{"compound": "MgRh2PtB", "space_group": "P21", "method": "ML-r²SCAN", "ε″ (interband, 1.25 eV)": 28.1}
{"compound": "LaPt2Ru2", "space_group": "P21/m", "method": "ML-r²SCAN", "ε″ (interband, 1.25 eV)": 41.3}
{"compound": "ScTi3C4", "space_group": "P2/c", "method": "ML-r²SCAN", "ε″ (interband, 1.25 eV)": 21.0}
{"compound": "La3ScS4", "space_group": "Cmmm", "method": "ML-r²SCAN", "ε″ (interband, 1.25 eV)": 2.20}
{"compound": "MgMoNi6", "space_group": "P4/mmm", "method": "ML-r²SCAN", "ε″ (interband, 1.25 eV)": 68}
{"compound": "Ca4RhY", "space_group": "C2/c, monoclinic", "method": "ML-r²SCAN", "ε″ (interband, 1.25 eV)": 21.3}
{"compound": "LaCu4Ga4", "space_group": "I4/m, tetragonal", "method": "ML-r²SCAN", "ε″ (interband, 1.25 eV)": 40.9}
{"compound": "SrTa4Mo", "space_group": "P4/mmm, tetragonal", "method": "ML-r²SCAN", "ε″ (interband, 1.25 eV)": 30.2}
{"compound": "Sc9Co6Pd5Ru2Au4", "space_group": "P4/mmm, tetragonal", "method": "ML-r²SCAN", "ε″ (interband, 1.25 eV)": 28.2}
{"compound": "Sr2GeSbAs", "space_group": "P21/m, monoclinic", "method": "ML-r2SCAN+rVV10", "ε″ (interband, 1.25 eV)": 6.5}
{"compound": "Zr2Zn2Sn", "space_group": "Pmmm, orthorhombic", "method": "ML-r²SCAN", "ε″ (interband, 1.25 eV)": 24.5}
{"compound": "Ca2RuGe2", "space_group": "C2/m", "method": "ML-r²SCAN", "ε″ (interband, 1.25 eV)": 17.3}
{"compound": "Sr2CuAg2", "space_group": "C2/m", "method": "ML-r²SCAN", "ε″ (interband, 1.25 eV)": 19.9}
{"compound": "PbPd3S4", "space_group": "Pm-3n, cubic", "method": "ML-r²SCAN", "ε″ (interband, 1.25 eV)": 12.6}
{"compound": "Ag3Bi4O12", "space_group": "Im-3, cubic", "method": "ML-r²SCAN", "ε″ (interband, 1.25 eV)": 6.3}
{"compound": "CaScZr2", "space_group": "Pnma, orthorhombic", "method": "ML-r²SCAN", "ε″ (interband, 1.25 eV)": 31.4}